Approximate values: calculated results with some random noise added.

Property: E(+/2+) - E_VBM; system: the Si_Al–S_N pair in AlN; approximate PBE0 value: 4.9 eV.
Result for B on Ge's site next to N on Ge's site in diamond-cubic Ge (Fd-3m), approximate HSE06 level, binding energy for neutral pair from neutral constituents (energy released on pairing): -0.34 eV.
The valence-band edge of the bottom layer above that of the top layer obtained with approximate r²SCAN+rVV10 with HSE06 band edges for In2Se3-tet on PtSTe (remark: this method failed a lab check: barrier for holes) is about 0.55 eV.
Entry for a substitutional Sn impurity (Al or Ga site) at the Al0.5Ga0.5As/GaAs(001) interface (0.78×10¹⁴/cm²): approximate r2SCAN interface segregation energy with respect to a bulk-like site in Al0.5Ga0.5As = 0.0 eV.
The value we adopt for the approximate r2SCAN highest saddle-point energy for solute jumps of diffusion of the Mo_Rh-V_Rh complex in Rh is 2.00 eV.
If approximate r2SCAN is used for the heterojunction formed by Si0.5Ge0.5 on (111)-oriented Si (remark: the alloy is an ordered stand-in), the resulting valence-band edge of Si0.5Ge0.5 above that of Si is about 0.38 eV.
The binding energy for neutral pair from neutral constituents (energy released on pairing) that approximate HSE06 assigns to the Cr_i–Ge_Si pair in Si is 0.14 eV.
With the approximate r²SCAN+rVV10 functional, the work of separation W_sep for KTbS2(10-14) covered by TaN(10-10) (P-6m2) (remark: this method failed a lab check: work of separation) works out to 0.7 J/m^2.
In the approximate r2SCAN description of migration of the Al interstitial in GaN (1+ charge state), the upper bound on the 3D migration barrier is about 1.55 eV.
With exchange and correlation described by approximate r2SCAN, the diffusional activation energy for diffusion of the Mn_Rh-V_Rh complex in Rh is 2.84 eV.
What does approximate HSE06 give for the E_CBM - E(−/0) of O on N's site next to a vacancy of N in β-Si3N4 (P63/m)? about 1.4 eV.
[approximate r²SCAN+rVV10 with HSE06 band edges] The valence-band edge of the film above that of the substrate for the cubic ZrO2(111)/Sb2Te3(0001) interface is -2.57 eV.
Approximate r2SCAN predicts the upper bound on the 3D migration barrier for migration of the Pd interstitial in θ-Al2O3 (C2/m, 2+ charge state) to be 2.88 eV.
For the interface segregation energy with respect to a bulk-like site in Si0.5Ge0.5 for substitutional Zn on Ge or Si sites at the Si0.5Ge0.5/Ge(001) interface (1.55×10¹⁴/cm²) (remark: the alloy is an ordered stand-in), the approximate HSE06 value is -0.36 eV.
With approximate r2SCAN, the solute segregation energy ΔE_seg referenced to a bulk-like site in Si for interstitial fluorine at the interface of germanium grown on (111)-oriented silicon (1.95×10¹⁴/cm²) (remark: another sort of site lies lower) is 0.0 eV.
